crystal; space group; system; method; remark; result
aluminum silicon barium oxide glass (Al0.46Si0.39Ba0.15O1.62); -; -; ML-r²SCAN; a learned potential made the glass; DC dielectric constant 7.27
UMoCN; P3m1; (10-11) surface; ML-r²SCAN; -; surface energy per unit area 2.28 J/m^2
Se-Ge-Te glass (35 at.% Ge and 7 at.% Te, balance Se); -; -; ML-r²SCAN+rVV10; a learned potential made the glass; formation energy -0.17 eV/atom
SrAgAs; P63/mmc; -; ML-r²SCAN+rVV10; -; shear modulus 36.7 GPa
cubic Fe4N(100)/tetragonal Zr3GeO8(001) stack; -; -; ML-r²SCAN+rVV10; this method failed a lab check; work of separation (WoS) 2.30 J/m^2
Ta2Al2B5P; P-3m1; (0001) surface; ML-r²SCAN; -; electron work function 4.94 eV
RhGaNi2; Fm-3m; -; ML-r²SCAN; -; predicted bandgap 0.00 eV
In(101) on SiC(10−10) (4H structure); -; -; ML-r²SCAN+rVV10; this method failed a lab check; interfacial cleavage energy 2.13 J/m^2
Y-Ta-O glass (cation ratio Y:Ta = 87:13); -; -; ML-r²SCAN+rVV10; a learned potential made the glass; formation energy -3.74 eV/atom
Ta2MnSe2; P-3m1; (0001) surface; ML-r²SCAN+D4; -; electron work function 4.79 eV
Hf9Ti2Sn5O32; P2; -; ML-r²SCAN; -; high-frequency dielectric constant ε∞ 4.55
BaTiO3/NaTaxSb1−xO3 (x = 0.5) heterojunction on NdGaO3(001); -; -; an ML model of a dielectric-dependent hybrid + SOC; this method failed a lab check; barrier height for electrons going from BaTiO3 to NaTa0.5Sb0.5O3 1.22 eV
Ba2TiBe2Cr4O12; Cmc21; -; ML-r²SCAN; -; static dielectric constant κ 13.4
amorphous Hf85Li15 oxynitride with 32% N; -; -; ML-r²SCAN+rVV10; a learned potential made the glass; modulus of elasticity 151 GPa
film of Cd(0001) on AlF3(11−20) (rhombohedral trifluoride structure); -; -; ML-r²SCAN+rVV10 with HSE06 band edges; -; n-type Schottky barrier 1.11 eV
Ni2(BO3)Br; P321; P on O's site; ML-r²SCAN with HSE06 band edges; further charges may be stable; E(0/-1) - E_VBM 2.27 eV